These calculated values have been blurred a little, so none is exact

Sr replacing Hf adjacent to C replacing O in monoclinic HfO2 was studied in approximate HSE06, where its (-/2-) defect level below the bottom of the conduction band equals 1.94 eV.